Calculated results with some random noise added

At the approximate HSE06 level, a complex of the Si-on-C substitution and the Si_C substitutional defect at nearest-neighbour separation in 4H-SiC (P63mc) shows a neutral binding energy of 0.02 eV. At the approximate HSE06 level, Ge substituting for Y in the first coordination shell of the H_i defect in C-type Y2O3 shows an energy of the +2/0 transition above the valence band top of 3.27 eV. According to approximate HSE06, the Be-on-Al substitution in the first coordination shell of the Si-on-Al substitution in wurtzite AlN (P63mc) has a transition level for +1/0 relative to the VBM of 0.62 eV. At the approximate HSE06 level, Hf replacing a Ga atom beside Ca on the Ga site in beta-Ga2O3 (C2/m) shows a binding energy associated with Ca_Ga(-1) + Hf_Ga(+1) → Ca_Ga–Hf_Ga(0) of 0.77 eV. According to approximate HSE06, Ta replacing a Hf atom paired with Zr in place of one Hf atom in polar orthorhombic HfO2 (remark: some electrons of Ta_Hf–Zr_Hf(-4) may be the host's own) has a transition level above valence band (-3/-4) of 5.56 eV. At the approximate HSE06 level, the Mg_Al-V_O pair in rhombohedral LaAlO3 shows an energy of the 0/-1 transition above the valence band top of 4.2 eV. At the approximate HSE06 level, a complex of substitutional Mg on the In sublattice and Sn substituting for In in zinc-blende InP (F-43m) shows a pair binding energy at total charge 0 of 0.53 eV. At the approximate HSE06 level, Sr in place of one La atom beside a Hf atom occupying a La site in hexagonal La2O3 (P-3m1) shows a stabilization energy of the pair in Hf_La(-1) + Sr_La(-1) → Hf_La–Sr_La(-2) of 0.09 eV. At the approximate HSE06 level, F at an O site beside a C atom occupying an Al site in α-Al2O3 (remark: C_Al–F_O(-3) has rearranged away from the named sites; C_Al–F_O(-4) can rearrange into a lower defect; C_Al–F_O(-4) has rearranged away from the named sites; C_Al–F_O(-4) may not be converged; C_Al–F_O can rearrange into a lower defect) shows a transition level for -3/-4 relative to the VBM of 6.34 eV. According to approximate HSE06, the B-on-Si substitution adjacent to substitutional Te on the Si site in silicon has an equilibrium binding energy at mid-gap of 0.82 eV. At the approximate HSE06 level, magnesium on the carbon site in C (Fd-3m) shows a (0/-1) level measured from the valence band maximum of 2.23 eV. At the approximate HSE06 level, Si hopping via vacancies in BAs (F-43m) (zinc-blende, on B's site, paired with a vacancy of B, charge -2) shows a migration barrier (in all three dimensions) of 3.69 eV. According to approximate HSE06, a vacant O site directly beside the H interstitial in bixbyite In2O3 (remark: the atom fills the vacancy) has a binding energy (positive if they attract) (between neutral defects) of 0.28 eV. At the approximate r2SCAN level, interstitial Cu diffusion in Y3Al5O12 (Ia-3d) (garnet, charge +2, unpaired electrons: 1) shows an energy barrier for diffusion (excluding formation) (along [1 -1 -1]) of 0.14 eV. At the approximate HSE06 level, the Mg_Zn substitutional defect next to Ga on the Zn sublattice in InGaZnO4 (P2/m) (an ordered alloy) shows a charge-conserving binding energy for Ga_Zn(+1) + Mg_Zn(0) → Ga_Zn–Mg_Zn(+1) of 0.26 eV. At the approximate HSE06 level, Mg on the B site in cubic BN shows a thermodynamic +1/0 level above the valence band of -0.35 eV.